Al2O3 with a crystalline Nb3Ca overlayer by ML-DFT-r2SCAN (remark: a learned potential made the glass) → unrelaxed work of separation 3.37 J/m²
RuCd2Cl6 (C2/m), H_i defect by an ML model of the study of a defect (r²SCAN+rVV10, against HSE06's band edges) (remark: further charges may be stable) → defect's formation energy in mid-gap, under the growth that favours it 1.94 eV
CaTe (100) (Fm-3m) on a XeIF7 (112) (I4/m) substrate by ML-r²SCAN+rVV10 with HSE06 band edges → valence offset (film less substrate) 3.46 eV
CoNi3Na2 (R-3m) by ML-DFT-r2SCAN → energy of formation 0.25 eV per atom